Output of a DFT surrogate.

Sr3CaHg2Sb2O12 in P-1, neutral O monovacancy (VO), oxygen-rich environment | ML-r2SCAN+rVV10 | E_form 0.52 eV
Ag4CrSn3Te8 in R-3m, neutral Te monovacancy (VTe), tellurium-rich environment | ML-r2SCAN+rVV10 | E_form 1.28 eV
Ta7Nb8PtC16 in P-1, neutral Pt monovacancy (VPt), platinum-rich environment | ML-DFT-r2SCAN | E_form 0.69 eV
FeGa7(LaAs4O16)(AsO4)5 in C2, neutral O monovacancy (VO), oxygen-rich environment | ML-r2SCAN+U | E_form 2.49 eV
Li2SiO3 in Cmc21, neutral O vacancy, O-rich | ML-HSEsol | E_form 5.98 eV
Sr2Pt3Si5 in P3m1, neutral Sr monovacancy (VSr), strontium-rich environment | ML-DFT-r2SCAN | E_form 3.25 eV
Ge2Nb2N5 in P-3m1, neutral N monovacancy (VN), nitrogen-rich environment | ML-DFT-r2SCAN | E_form 1.13 eV
LaBi3S6 in P2_1/m, neutral Bi monovacancy (VBi), bismuth-rich environment | ML-r2SCAN+rVV10 | E_form 3.07 eV
SrLaGaIr3 in P3m1, neutral La monovacancy (VLa), lanthanum-rich environment | ML-DFT-r2SCAN | E_form 3.75 eV
Ba2TiTaO6 in Fm-3m, neutral Ba monovacancy (VBa), barium-rich environment | ML-DFT-r2SCAN | E_form 3.24 eV
Ge2Th5N3 in R-3m, neutral N monovacancy (VN), nitrogen-rich environment | ML-DFT-r2SCAN | E_form 3.94 eV
CaZr4N5 in I4/m, neutral N monovacancy (VN), nitrogen-rich environment | ML-DFT-r2SCAN | E_form 3.91 eV